Properties predicted by machine learning for materials that may not exist

ML-r2SCAN run on NaIn5S8 (space group F-43m), for T = 300 K finished: tunnelling percent of conductivity = 12.6
ML-r²SCAN+rVV10 run on NaGe2AsSe6 (space group C2/c), at 300 K finished: tunnelling percent of conductivity = 25.9
ML-r²SCAN+rVV10 run on InGa2AlSb4 (space group P-42m), at 300 K finished: tunnelling percent of conductivity = 0.3
ML-r2SCAN run on GaMgF6 (space group P-1), for T = 300 K finished: tunnelling percent of conductivity = 7.6
ML-r2SCAN run on BaGaPO (space group P63mc), at 300 K finished: tunnelling percent of conductivity = 1.0
ML-r2SCAN run on Na3ScIn2S6 (space group C2/m), for T = 300 K finished: tunnelling percent of conductivity = 14.1
ML-r²SCAN+U run on Sr3Ir2HfO9 (space group P6_3/mmc), for T = 300 K finished: tunnelling percent of conductivity = 14.1
ML-r²SCAN+U run on Sr5Ta6Co6Cu20O36 (space group P2/c), at 300 K finished: tunnelling percent of conductivity = 22.5
ML-r2SCAN run on BeGeO3 (space group C2/c), for T = 300 K finished: tunnelling percent of conductivity = 2.9
ML-r2SCAN run on C13H6F5N (space group P-1), for T = 300 K finished: tunnelling percent of conductivity = 16.7
ML-r2SCAN run on KY2BiAs2O8 (space group P21/c), at 300 K finished: tunnelling percent of conductivity = 26.6
ML-r2SCAN run on RbGe7Se12 (space group R-3), at 300 K finished: tunnelling percent of conductivity = 35.4